At the ML-r²SCAN level, Ru4La3Sb in F-43m shows an atomisation energy per atom including spin-orbit effects of 5.11 eV atom⁻¹. According to ML-r2SCAN+rVV10, CsKAgNbS₄ in #82 has an atomisation energy per atom including spin-orbit effects of 4.13 eV atom⁻¹. According to ML-r²SCAN, Ti₈SnSbC₅ in #160 has an atomisation energy per atom including spin-orbit effects of 6.26 eV atom⁻¹. At the ML-r²SCAN level, Hf₃Zr₂Ga₃ in #193 shows an atomisation energy per atom including spin-orbit effects of 5.25 eV atom⁻¹. At the ML-r²SCAN level, Ti4Mn2GeBi2P3 in I4mm shows an atomisation energy per atom including spin-orbit effects of 4.27 eV atom⁻¹. According to ML-r²SCAN, VCo₂Ir in #123 has an atomisation energy per atom including spin-orbit effects of 5.28 eV atom⁻¹. According to ML-r²SCAN, In₆Ag₃Sn in #155 has an atomisation energy per atom including spin-orbit effects of 2.47 eV atom⁻¹. According to ML-r2SCAN+rVV10, Rb₉AlAsS₄F₉ in #7 has an atomisation energy per atom including spin-orbit effects of 3.83 eV atom⁻¹. According to ML-r²SCAN, In₂PtGe₃ in #69 has an atomisation energy per atom including spin-orbit effects of 3.60 eV atom⁻¹. At the ML-r2SCAN+rVV10 level, PtAuBa6 in C2/m shows an atomisation energy per atom including spin-orbit effects of 3.28 eV atom⁻¹. According to ML-r2SCAN+rVV10, Cs₂RuCl₄F₂ in #12 has an atomisation energy per atom including spin-orbit effects of 3.64 eV atom⁻¹. At the ML-r²SCAN level, Ba₂HfNb₄SnO₁₆ in #1 shows an atomisation energy per atom including spin-orbit effects of 6.53 eV atom⁻¹.